Values estimated by a neural network (not calculations).

formula & space group & method & total (electronic + ionic) dielectric constant \\
\hline
BaBiScHfSe6 & Pc, No. 7 & ML-HSEsol & 28 \\
SrLaZnNbO6 & Pbca & ML-r2SCAN, with HSE06's ε∞ & 35 \\